| Crystal | Theory | Specific interface energy γ_i [J/m^2] |
|---|---|---|
| Pt2Sn3/SiGe (001) Schottky junction | ML-r2SCAN | 0.58 |
| Ho on ZnO(0001) | ML-r2SCAN | -7.10 |
| MoN on GaAs(001) | ML-r2SCAN | -2.16 |
| TiPt3/InAlAs2 (001) Schottky junction | ML-r2SCAN | 0.67 |